Learned estimates of DFT results for known or invented materials:

Within ML-r²SCAN, Ru2B3/InAlP2 (110) is found to have an interface energy E_int of 1.14 J m-2.
Within ML-r²SCAN, a dilute Sr dopant in bcc chromium metal is found to have a solution energy E_sol (elemental solute reference) of 5.48 eV.